In11Ru12C18 (P-3m1) by ML-r2SCAN => ε2^inter(1 eV) 20